Approximate values from a learned model for materials that may not exist:

[ML-HSE06] SnVF2 [C2/m]: estimated band gap = 0.00 eV